| compound | space group | theory | result |
|---|---|---|---|
| Ba7B4S13 | C2/c | ML-r²SCAN+rVV10 | hole mass 5.4 m0 |
| CaMn(SeO4)2 | R-3 | ML-r²SCAN+U | hole mass 6.1 m0 |
| C3H14F5Ho | P-1 | ML-r²SCAN+rVV10 | hole mass 11.4 m0 |
| BeCdS2 | P-1 | ML-r2SCAN meta-GGA | hole mass 0.97 m0 |
| C13H15N3O2 | P-1 | ML-r²SCAN+rVV10 | hole mass 8.9 m0 |
| CuNaSiSeS2 | Cmcm | ML-r2SCAN meta-GGA | hole mass 1.27 m0 |
| BiYBaSe4 | P2/m | ML-r²SCAN+rVV10 | hole mass 0.69 m0 |
| C5H7N5S6 | P-1 | ML-r²SCAN+rVV10 | hole mass 5.6 m0 |
| Rb2SeS4 | C2/m | ML-r²SCAN+rVV10 | hole mass 1.24 m0 |
| Ag2Tc2Sc2CaO12 | Cmcm | ML-r²SCAN+rVV10, averaged at 300 K | average effective mass of holes 2.72 m0 |
| NbLaSe4 | P2/c | ML-r²SCAN+rVV10 | hole mass 0.58 m0 |
| Ti3H6N4O3 | C2/c | ML-r²SCAN+rVV10 | hole mass 1.75 m0 |
| InTl2NaCl6 | Fm-3m | ML-r2SCAN meta-GGA | hole mass 1.72 m0 |
| Sr3C2O6Br2 | C2 | ML-r2SCAN meta-GGA | hole mass 3.7 m0 |
| Ag2PdF6 | P42/mnm | ML-r2SCAN meta-GGA | hole mass 4.5 m0 |
| Pt3Cu8HfF32 | C2/m | ML-r²SCAN+U | hole mass 16.6 m0 |
| C13H18ClNO2S | P-1 | ML-r²SCAN+rVV10 | hole mass 12.7 m0 |
| Cs2CaFBr3 | Immm | ML-r²SCAN+rVV10 | hole mass 3.6 m0 |
| Al3V4Br2Cl19 | I212121 | ML-r²SCAN+U+rVV10 | hole mass 18.6 m0 |
| Ho3O7As | C2/m | ML-r2SCAN meta-GGA | hole mass 3.14 m0 |
| Ca3TeO4Br2 | Amm2 | ML-r2SCAN meta-GGA | hole mass 2.77 m0 |
| Na8K3Fr4H15 | Pbca | ML-r²SCAN+rVV10 | hole mass 2.21 m0 |
| BaNbCrO6 | P-3m1 | ML-r2SCAN meta-GGA | hole mass 3.9 m0 |
| RuKCs2OF5 | P212121 | ML-r2SCAN meta-GGA | hole mass 40 m0 |